Neural-network predictions for possibly hypothetical materials.

Sc2HfRh3 [P4/mmm] by ML-DFT (r2SCAN) -> bare Drude plasma energy 5.2 eV
Sr₅P₄ [R3̄m] by ML-r2SCAN+rVV10 -> energy separation ΔE to the next valence band 0.28 eV